Machine-learning estimates for real and hypothetical materials.

When V as a dilute alloying solute in yttrium [Fm-3m, #225] is calculated with ML-r2SCAN, the solution energy relative to the elemental solute is 0.93 eV. When a dilute Ru solute in Zr [P63/mmc] is calculated with ML-r2SCAN, the solution energy relative to the elemental solute is 0.43 eV. We ran ML-r2SCAN on Se as a dilute alloying solute in platinum and found that its solution energy relative to the elemental solute is 1.38 eV. We ran ML-r2SCAN on Co as a dilute alloying solute in columbium and found that its solution energy relative to the elemental solute is 0.27 eV. We ran ML-r2SCAN on Hf as a dilute alloying solute in alpha-elemental chromium and found that its solution energy relative to the elemental solute is 1.44 eV. When Ga as a dilute alloying solute in hafnium metal [P6_3/mmc, #194] is calculated with ML-r2SCAN, the solution energy relative to the elemental solute is -0.61 eV. We ran ML-r2SCAN on Nb as a dilute alloying solute in elemental tin [I4_1/amd, #141] and found that its solution energy relative to the elemental solute is 1.62 eV.